Formula  Symmetry  Case  Functional  E_surf [J m⁻²]
Nb4SiSc  P4/mcc  (001) surface  ML-DFT (r2SCAN)  2.19
VSePd  Pnma  (100) surface  ML-r2SCAN+rVV10  1.09
Co₂PdSbTeTi(111) surface  P4̄m2  -  ML-DFT (r2SCAN)  1.26
Tc5Si3  P4/mmm  (101) surface  ML-DFT (r2SCAN)  2.26
Fe₃Ge(211) surface  I4/mcm  -  ML-DFT (r2SCAN)  1.78
C₃Mo₂P₃Ti₄(041) surface  C2/c  -  ML-DFT (r2SCAN)  1.87
ScAu2  Fd-3m  (111) surface  ML-DFT (r2SCAN)  1.19
InPdPtTi(110) surface  F4̄3m  -  ML-DFT (r2SCAN)  1.34
chlorotrifluorosilane(110) surface  P2₁  -  ML-r2SCAN+rVV10  0.09
As₄Br₄F₇I₂ORb₃(11̄0) surface  P1  -  ML-DFT (r2SCAN)  0.08
BaCa2Pt  Cmcm  (111) surface  ML-r2SCAN+rVV10  0.53
N₃PdW₂(202̄1) surface  P6̄m2  -  ML-DFT (r2SCAN)  2.54
CsNdO₂(101̄2) surface  P6₃/mmc  -  ML-r2SCAN+rVV10  0.77
Mo3C2  R-3m  (12-32) surface  ML-DFT (r2SCAN)  2.38
Rh₃Ta₁₃(210) surface  P4/mmm  -  ML-DFT (r2SCAN)  2.88
K3Ba2AmO6  C2/m  (010) surface  ML-DFT (r2SCAN)  0.54
Fe₃GeIn₄S₆(110) surface  P4mm  -  ML-r2SCAN+rVV10  0.50
GaTi₃(210) surface  Pm3̄n  -  ML-r2SCAN+rVV10  2.27
Cu₃Ta(001) surface  P4/nmm  -  ML-DFT (r2SCAN)  1.69
Ga₃In₅Po₅Se₈(001) surface  P4̄2m  -  ML-r2SCAN+rVV10  0.34
GeSiTe₃(022̄1) surface  R3  -  ML-r2SCAN+rVV10  0.28
L21 Cu₂InSm(110) surface  -  -  ML-DFT (r2SCAN)  1.20
BiPa₂S₃Se₃(103) surface  P1̄  -  ML-r2SCAN+rVV10  0.53
BaIr2Si2  Cmcm  (001) surface  ML-DFT (r2SCAN)  0.85
AlO₆Ra₂Ta(210) surface  Fm3̄m  -  ML-DFT (r2SCAN)  1.08
GaI₃Li(112̄3) surface  R3̄c  -  ML-r2SCAN+rVV10  0.19
Al₅BeCd₅Li₄Mg₄RbTe₂₀(111) surface  I4̄  -  ML-DFT (r2SCAN)  0.37
silicon diselenide(001) surface  Fdd2  -  ML-r2SCAN+rVV10  0.38
Ag₂Pm₃(001) surface  P4/mmm  -  ML-DFT (r2SCAN)  0.92
Cr₂O₆S(110) surface  P4₂/mnm  -  ML-DFT (r2SCAN)  1.08
Al₃Sc₄Zn(101̄7) surface  R3̄m  -  ML-DFT (r2SCAN)  1.52
BiPt₂Y₂(310) surface  P4/mbm  -  ML-DFT (r2SCAN)  1.02